Approximate values: calculated results with some random noise added.

Approximate r2SCAN | a Sb_Ge-Sb_Ge pair in diamond-cubic germanium | transition level (+2/0) above Ev | about 0.68 eV
Within the approximate HSE06 approximation, the double acceptor level (-1/-2) above Ev for Hf on Al's site next to Hf on Al's site in theta-Al2O3 (C2/m) (remark: the host may rearrange around Hf_Al–Hf_Al(-1); the host may rearrange around Hf_Al–Hf_Al(-2)) takes the value 5.8 eV.
With exchange and correlation described by approximate HSE06, the transition level (+4/0) above Ev for a C_N-Be_Al pair in wurtzite aluminum nitride (P63mc, no. 186) (remark: Be_Al–C_N(+4) may not be converged) is 1.56 eV.
Estimated transition level (+4/+2) above Ev for a N_O-Li_Zn pair in wurtzite zinc oxide (remark: the host may rearrange around Li_Zn–N_O(+4); the host may rearrange around Li_Zn–N_O(+2)) (approximate PBE0): about 1.02 eV.
Q: What is the approximate PBE0 transition level (0/-2) above Ev for a H_i-H_i pair in hexagonal boron nitride? A: 4.9 eV.
